Values estimated by a neural network for known or invented materials (not calculations):

Compound & Symmetry & Case & Method & Result \\
\hline
ZnGaAgC₂N₄ & P-1 & - & ML-r²SCAN+rVV10 shifted to the HSE06 gap & onset of direct absorption at 1 per μm 4.0 eV \\
Ag₂AlGaSe₄ & P2₁ & at 300 K & ML-r2SCAN & median speed (heat carriers) 1.4 km/s \\
Zn3Pd8 & C2/m & - & ML-r2SCAN & reflectance (550 nm) 62 % \\
CaIr2Ga2 & P21/c & neutral Ga vacancy, Ga-rich & ML-r2SCAN & unrelaxed formation energy 3.4 eV \\